compound & space group & method & energy of the lowest plasmon mode [eV] \\
\hline
Lu$_{3}$SiSe$_{2}$ & Immm, #71 & ML-r2SCAN & 13 \\